Q: What does ML-r2SCAN+rVV10 shifted to the HSE06 gap give for Cs₈Hg₄Br₃Cl₉F₄ (P2₁2₁2)?
A: The estimated offset of the absorption onset above the band gap is 0.360 eV.

Task: estimate the ML-r2SCAN shifted to the HSE06 gap result for CeSb₂UO₈ (Pmmm).
Answer: estimated offset of the absorption onset above the band gap 0.245 eV